{"compound": "Si(001)–Pd interface, with S segregation", "method": "ML-r2SCAN with HSE06 band edges", "remark": "this method failed a lab check", "electron barrier [eV]": 0.50}
{"compound": "monoclinic CsRbSnS3", "space_group": "C2/m", "system": "(001) face", "method": "ML-DFT-r2SCAN", "surface energy [J/m²]": 0.15}
{"compound": "AuHf on amorphous ZrO2", "method": "ML-DFT-r2SCAN", "remark": "a learned potential made the glass", "unrelaxed work of separation [J/m²]": 3.51}
{"compound": "two-layer TaS3 slab", "method": "ML-r2SCAN+rVV10", "remark": "this method failed a lab check", "work of separation [J/m²]": 0.345}
{"compound": "amorphous Pt80Hf20 oxide", "method": "ML-r2SCAN with HSE06's shift", "remark": "a learned potential made the glass; this method failed a lab check", "predicted Tauc gap [eV]": 3.68}
{"compound": "orthorhombic SnP2O6", "space_group": "Pnma", "method": "ML-DFT-PBEsol", "bulk modulus [GPa]": 27.5}
{"compound": "a-In24As23Te36Se17 (at.%)", "method": "ML-r2SCAN with HSE06's shift", "remark": "a learned potential made the glass; this method failed a lab check", "predicted Tauc gap [eV]": 0.91}
{"compound": "hexagonal ErB3O6", "space_group": "P63mc", "method": "ML-DFT-r2SCAN", "bulk modulus [GPa]": 136}
{"compound": "Au4Ga3Sn", "space_group": "Pmm2", "method": "ML-DFT-PBEsol", "energy of formation [eV per atom]": -0.14}
{"compound": "monoclinic Hf2ZrNi3Bi4S2", "space_group": "C2/m", "method": "ML-r2SCAN+rVV10", "shear modulus [GPa]": 31.9}
{"compound": "single-layer PtS2/Fe(110) interface", "method": "ML-r2SCAN+rVV10", "unrelaxed work of separation [J/m²]": 2.03}
{"compound": "lead monoxide (PbO)", "space_group": "Pbcm", "system": "substitutional N on the Pb site", "method": "an ML model of the study of a defect (r2SCAN+rVV10, against HSE06's band edges, with one trapped carrier's self-interaction removed)", "remark": "further charges may be stable", "defect's formation energy in mid-gap, under the growth that favours it [eV]": 3.37}
{"compound": "orthorhombic ZrLi6N4", "space_group": "Cmc21", "method": "ML-r2SCAN+rVV10", "shear modulus [GPa]": 69}
{"compound": "hexagonal YTi2N3", "space_group": "P63/mmc", "system": "(10-13) face", "method": "ML-DFT-r2SCAN", "surface energy [J/m²]": 1.72}
{"compound": "monoclinic BaSrCrO4", "space_group": "P21/m", "method": "ML-r2SCAN+U+rVV10", "energy of formation [eV per atom]": -2.77}
{"compound": "monoclinic VIr5", "space_group": "P2/m", "system": "(001) face", "method": "ML-RPBE", "adsorption energy of CO by RPBE [eV]": -1.59}